{"compound": "Rh3O4", "space_group": "P-6m2", "method": "ML-r²SCAN", "formation energy from the elements [eV per atom]": -0.76}
{"compound": "ThCrTeS6", "space_group": "P2_12_12", "system": "neutral vacant Cr site (Va_Cr), Cr-rich conditions", "method": "ML-r2SCAN+rVV10", "energy of formation [eV]": 4.56}
{"compound": "CaLaRhGa", "space_group": "Amm2", "method": "ML-r²SCAN", "bare plasma frequency ωpl [eV]": 3.21}
{"compound": "Au2Ni2Pb(110)", "space_group": "Cmmm", "method": "ML-r²SCAN", "E_vac − EF [eV]": 4.46}
{"compound": "ZrCo6Ge6(011)", "space_group": "Pm", "method": "ML-r²SCAN", "E_vac − EF [eV]": 4.53}
{"compound": "a-Si-Zr-B-O (cation ratio Si:Zr:B = 62:29:9)", "method": "ML-r2SCAN with HSE06's shift", "remark": "a learned potential made the glass; this method failed a lab check", "predicted Tauc band gap [eV]": 5.86}
{"compound": "CaHfO3/CaHf0.5Ti0.5O3 heterostructure on SrTi0.25Ge0.75O3(001)", "method": "an ML model of a dielectric-dependent hybrid with spin–orbit coupling", "remark": "this method failed a lab check", "valence band offset Ev(first layer) − Ev(second layer) [eV]": -0.11}
{"compound": "Hf5Nb4", "space_group": "P6_3/mcm", "method": "ML-r²SCAN", "shear elastic modulus [GPa]": 34.8}